These calculated values have been blurred a little, so none is exact

monoclinic HfO2 (P21/c), interstitial In (In(i)) diffusion, charge state +1 by approximate DFT-r2SCAN → migration energy in the (1 0 0) plane 2.2 eV